Q: What does ML-r2SCAN+rVV10 give for two-layer In2Se5 (remark: this method failed a lab check)?
A: The work of adhesion (W_ad) is 0.317 J m-2.

Task: estimate the ML-r2SCAN+rVV10 result for bilayer CuC3NH4I (remark: this method failed a lab check).
Answer: work of adhesion (W_ad) 0.224 J m-2

Q: What does ML-r2SCAN+rVV10 give for bilayer OsOBr2 (remark: this method failed a lab check)?
A: The work of adhesion (W_ad) is 0.284 J m-2.

Task: estimate the ML-r2SCAN+rVV10 result for two-layer Li2CrS4 (remark: this method failed a lab check).
Answer: work of adhesion (W_ad) 0.252 J m-2

Q: What does ML-r2SCAN+rVV10 give for two-layer BiBr3 (remark: this method failed a lab check)?
A: The work of adhesion (W_ad) is 0.179 J m-2.

Q: What does ML-r2SCAN+rVV10 give for two-layer TaRhS4 (remark: this method failed a lab check)?
A: The work of adhesion (W_ad) is 0.332 J m-2.

Q: What does ML-r2SCAN+rVV10 give for two-layer BeIn2S4 (remark: this method failed a lab check)?
A: The work of adhesion (W_ad) is 0.381 J m-2.

Task: estimate the ML-r2SCAN+rVV10 result for bilayer AgInAs2Se6 (remark: this method failed a lab check).
Answer: work of adhesion (W_ad) 0.281 J m-2

Task: estimate the ML-r2SCAN+rVV10 result for two-layer SnI4O12 (remark: this method failed a lab check).
Answer: work of adhesion (W_ad) 0.732 J m-2

Task: estimate the ML-r2SCAN+rVV10 result for two-layer TiCuP2Se6 (remark: this method failed a lab check).
Answer: work of adhesion (W_ad) 0.278 J m-2

Q: What does ML-r2SCAN+rVV10 give for two-layer MnAs2S4 (remark: this method failed a lab check)?
A: The work of adhesion (W_ad) is 0.299 J m-2.

Q: What does ML-r2SCAN+rVV10 give for two-layer AcPS4 (remark: this method failed a lab check)?
A: The work of adhesion (W_ad) is 0.248 J m-2.